| crystal | symmetry | system | theory | remark | result |
|---|---|---|---|---|---|
| Ge/In0.1875Ga0.8125As0.625Sb0.375 on GaAs(001) | - | - | ML-HSE06 + spin-orbit coupling | this method failed a lab check | valence band discontinuity ΔEv (positive if higher in the first layer) -0.03 eV |
| film of LaOBr (001) on RbTmS₂ (101̄4) | - | - | ML-r2SCAN+rVV10 with HSE06 band edges | 4f levels left out | valence band discontinuity ΔEv (positive if higher in the film) -2.33 eV |
| GaAs0.6875Sb0.3125/In0.75Ga0.25As0.8125P0.1875 on In0.175Ga0.825As(001) | - | - | ML-HSE06 + spin-orbit coupling | this method failed a lab check | conduction band discontinuity ΔEc (positive if higher in the second layer) -0.45 eV |
| Lu4Mo6P5N8 | I4/m | - | ML-DFT (r2SCAN) | - | bulk modulus B 195 GPa |
| orthorhombic BaZnF₄ | Cmc2₁, #36 | S_F | ML-hybrid DFT (HSE06) | further charges may be stable | (+/0) charge transition level above the VBM 2.28 eV |
| PtSb/amorphous HfO₂ gate stack | - | - | ML-DFT (r2SCAN) | a learned potential made the glass | unrelaxed W_sep 0.22 J m-2 |
| largely disordered Al₃Hf/amorphous HfO₂ gate stack | - | - | ML-DFT (r2SCAN) | a learned potential made the glass; this method failed a lab check | effective gate work function φm,eff 3.55 eV |
| largely disordered Hf3Cr on amorphous ZrO2 | - | - | ML-DFT (r2SCAN) | a learned potential made the glass; this method failed a lab check | effective gate work function φm,eff 3.61 eV |
| cubic ordered In₀.₈₇₅Ga₀.₁₂₅N | F4̄3m, #216 | - | ML-r2SCAN and r2SCAN+rVV10 | - | ε_inf 8.9 |
| Ca2PdMg3Ga4 | P-4m2 | - | ML-DFT (r2SCAN) | - | G-modulus 23.0 GPa |
| monoclinic Mg₁₄Zn₂B₇ClO₂₆ | Cc, #9 | - | ML-hybrid DFT (HSE06) | - | ε_inf 2.77 |
| MgAu2O4 | C2221 | (501) surface | ML-DFT (r2SCAN) | - | surface energy γ 1.23 J m-2 |